Values estimated by a neural network for known or invented materials

Calculations on TlLiHfS₃ (space group No. 11) with ML-HSE06 yield a predicted band gap of 2.0 eV.
Calculations on Ca₄Al₆PoO₁₂ (space group No. 217) with ML-HSE06 yield a predicted band gap of 3.7 eV.
With ML-HSE06, we obtain for Tl2SeBr4 (space group I4/mmm) a predicted band gap of 2.1 eV.
With ML-HSE06, we obtain for Ba3Sr3Y2As6 (space group P63mc) a predicted band gap of 1.1 eV.
Calculations on Sc₃Al₃V₆B₂N (space group No. 65) with ML-HSE06 yield a predicted band gap of 0.0 eV.
Calculations on Ca₄TaMo₂RuO₁₂ (space group No. 1) with ML-HSE06 yield a predicted band gap of 1.3 eV.
Calculations on CaBiSe (space group No. 129) with ML-HSE06 yield a predicted band gap of 0.0 eV.
With ML-HSE06, we obtain for manganese tungsten oxide (space group No. 12) a predicted band gap of 3.9 eV.
With ML-HSE06, we obtain for La₂H₂₅C₁₈SN₉ (space group No. 19) a predicted band gap of 4.7 eV.
With ML-HSE06, we obtain for strontium monoselenide (space group No. 194) a predicted band gap of 3.0 eV.
Calculations on Zn₆H₇CdI₂NO (space group No. 2) with ML-HSE06 yield a predicted band gap of 3.1 eV.
Calculations on In2GeS4 (space group Pnma) with ML-HSE06 yield a predicted band gap of 1.2 eV.
Calculations on Tl₂VBr₅Cl (space group No. 107) with ML-HSE06 yield a predicted band gap of 1.6 eV.
Calculations on Sr₃Ca₃GeF₁₂ (space group No. 148) with ML-HSE06 yield a predicted band gap of 4.1 eV.
With ML-HSE06, we obtain for magnesium gallium selenide (space group No. 7) a predicted band gap of 2.7 eV.
With ML-HSE06, we obtain for BaSr₃Zr₂Pt₂O₁₂ (space group No. 225) a predicted band gap of 3.6 eV.
Calculations on Cs₂TeS₄ (space group No. 12) with ML-HSE06 yield a predicted band gap of 2.3 eV.
With ML-HSE06, we obtain for RbHC₄Cl₄F₂ (space group No. 57) a predicted band gap of 5.9 eV.
Calculations on Cs₂NaCuS₁₀ (space group No. 2) with ML-HSE06 yield a predicted band gap of 2.3 eV.
With ML-HSE06, we obtain for K₂TiZn₂P₂O₁₁ (space group No. 2) a predicted band gap of 4.5 eV.
Calculations on barium magnesium tantalum oxide (space group No. 194) with ML-G0W0 with spin-orbit coupling yield a predicted band gap of 5.8 eV.
Calculations on Bi2Te2O9 (space group P21/c) with ML-HSE06 yield a predicted band gap of 3.9 eV.
Calculations on Be₂PN₃ (space group No. 175) with ML-HSE06 yield a predicted band gap of 5.7 eV.
Calculations on Tl2BaNp3O12 (space group R-3m) with ML-HSE06 yield a predicted band gap of 2.6 eV.